Surrogate-model predictions

| formula | functional | ideal work of separation (W_sep) [J m⁻²] |
|---|---|---|
| P21/m TaSe3(001) on I4/m Nb5Se4(100) | ML-estimated r²SCAN+rVV10 | 1.04 |
| Fm-3m CoSi2(111) on Pm-3m MgPd(100) | ML-estimated r²SCAN+rVV10 | 3.45 |